Task: estimate the ML-r2SCAN+rVV10 result for CsInSe4 [P212121].
Answer: effective mass of electrons 0.80 m₀

Q: What does ML-DFT (r2SCAN) give for V$_5$ReSi$_2$ [P$\bar{4}$m2, no. 115]?
A: The intrinsic resistivity at 300 K is 66 μΩ cm.

Task: estimate the ML-DFT (r2SCAN) result for Mg4TiN4 [P2/c].
Answer: shear modulus 65 GPa

Q: What does ML-r2SCAN+U give for CoSbPO$_6$ [P$\bar{3}$1c, no. 163]?
A: The effective mass of electrons is 0.47 m₀.

Task: estimate the ML-hybrid DFT (HSE06) result for NaTi2BrCl8 [P21/m].
Answer: estimated band gap 3.25 eV

Task: estimate the ML-r2SCAN+rVV10 result for YAgB$_2$Te$_4$ [P1, no. 1] (remark: without LO-TO splitting).
Answer: highest Γ-point phonon frequency 826 cm^-1

Task: estimate the ML-r2SCAN with HSE06 band edges result for a N substitutional on O (N$_\text{O}$) in ZrSn$_3$O$_8$ [P2/c, no. 13] (remark: further charges may be stable).
Answer: (0/-) acceptor level above the valence band 2.59 eV

Q: What does ML-HSE06 with spin–orbit coupling give for the Zn$_{0.125}$Mg$_{0.875}$Se$_{0.875}$Te$_{0.125}$/In$_{0.375}$Ga$_{0.625}$As$_{0.5625}$Sb$_{0.4375}$ heterojunction grown on GaSb(001) (remark: this method failed a lab check)?
A: The ΔE$_c$ (In$_{0.375}$Ga$_{0.625}$As$_{0.5625}$Sb$_{0.4375}$ relative to Zn$_{0.125}$Mg$_{0.875}$Se$_{0.875}$Te$_{0.125}$) is -0.87 eV.

Q: What does ML-DFT (r2SCAN) give for UGeO$_5$ [C2/c, no. 15]?
A: The hole effective mass m$_p$* is 3.3 m₀.

Q: What does ML-r2SCAN+rVV10 with HSE06 band edges give for a P$\bar{3}$m1 ZrTe$_2$(0001) contact to P4$_3$2$_1$2 ZnP$_2$(001) (remark: this method failed a lab check)?
A: The electron barrier height is 1.54 eV.

Q: What does ML-r2SCAN+rVV10 give for Rb$_3$Ga$_5$As$_{14}$ [P23, no. 195]?
A: The B$_0$ is 39.5 GPa.

Task: estimate the ML-r2SCAN+rVV10 with HSE06 band edges result for Ag(111) on NaTaO3(120) (orthorhombic perovskite structure).
Answer: electron barrier height 0.12 eV

Q: What does ML-DFT (r2SCAN) give for TiTaCu2Ge4 [P4mm]?
A: The B$_0$ is 145 GPa.

Task: estimate the ML-r2SCAN with HSE06's shift result for non-crystalline Ge$_{24}$Sb$_8$Se$_{68}$ (remark: a learned potential made the glass; this method failed a lab check).
Answer: estimated Tauc band gap 1.69 eV

Q: What does ML-DFT (r2SCAN) give for Li16ZnGa6B8PoS32 [I-4]?
A: The shear modulus is 28.0 GPa.

Q: What does ML-hybrid DFT (HSE06) give for Cs4FeRuO6 [C2]?
A: The estimated band gap is 2.17 eV.

Task: estimate the ML-DFT (r2SCAN) result for H in the Co matrix (T = 800 K).
Answer: grain boundary segregation free energy -0.21 eV

Task: estimate the ML-r2SCAN+rVV10 result for Fm$\bar{3}$m Au(111) on a Fm$\bar{3}$m SrF$_2$(110) substrate (remark: this method failed a lab check).
Answer: work of separation per unit area 0.45 J/m²

Task: estimate the ML-hybrid DFT (HSE06) result for Sr$_{10}$MnRu$_4$O$_{20}$ [Im$\bar{3}$, no. 204].
Answer: effective mass of electrons 5.5 m₀

Q: What does ML-DFT (r2SCAN) give for the (11-20) surface of ErMgSn [P-62m]?
A: The γ$_{surf}$ is 1.02 J/m².

Q: What does ML-r2SCAN+rVV10 give for Fm$\bar{3}$m PbSe(111) on an I4/mmm Cs$_2$HgS$_2$(101) substrate (remark: this method failed a lab check)?
A: The work of separation per unit area is 0.42 J/m².

Q: What does ML-DFT (r2SCAN) give for Cu$_2$W$_2$SeS$_3$ [C2, no. 5]?
A: The electronic part of the relative permittivity at the r²SCAN level is 11.9.

Task: estimate the ML-DFT (r2SCAN) result for Ca2Ru2In [Pmm2].
Answer: estimated band gap 0.00 eV

Task: estimate the ML-DFT (r2SCAN) result for CaSn2Se4F2 [Aea2].
Answer: estimated band gap 0.74 eV

Task: estimate the ML-DFT (r2SCAN) result for the (110) surface of GeW2O8 [Pmn21] (from the bulk band edges).
Answer: ionization potential 9.02 eV

Q: What does ML-r2SCAN+rVV10 give for non-crystalline (ZrO$_2$)$_{0.495}$(SiO$_2$)$_{0.407}$(La$_2$O$_3$)$_{0.099}$ (remark: a learned potential made the glass)?
A: The E is 96 GPa.

Task: estimate the ML-RPBE result for the (001) surface of RhPd3Sn4 [Pm].
Answer: DFT-RPBE adsorption energy E$_{ads}$ of N 1.80 eV

Task: estimate the ML-r2SCAN with HSE06's shift result for non-crystalline (HfO$_2$)$_{0.786}$(TiO$_2$)$_{0.194}$(Ta$_2$O$_5$)$_{0.02}$ (remark: a learned potential made the glass; this method failed a lab check).
Answer: estimated Tauc band gap 4.33 eV

Task: estimate the ML-r2SCAN+rVV10 result for non-crystalline (SiO$_2$)$_{0.674}$(GeO$_2$)$_{0.239}$(Al$_2$O$_3$)$_{0.087}$ (remark: a learned potential made the glass).
Answer: ρ 2.63 g/cm3

Q: What does ML-r2SCAN with HSE06 band edges give for a Cl substitutional on O (Cl$_\text{O}$) in TaO$_2$F [R$\bar{3}$, no. 148] (under the most favorable growth conditions for the defect) (remark: further charges may be stable)?
A: The defect formation energy at mid-gap is -0.42 eV.

Task: estimate the ML-DFT (r2SCAN) result for Ca$_3$MgFe$_2$ [P4/mmm, no. 123].
Answer: estimated band gap 0.00 eV

Q: What does ML-DFT (r2SCAN) give for Zr$_2$PdAl$_2$ [C2/m, no. 12]?
A: The Drude plasma energy ħΩ_p is 2.98 eV.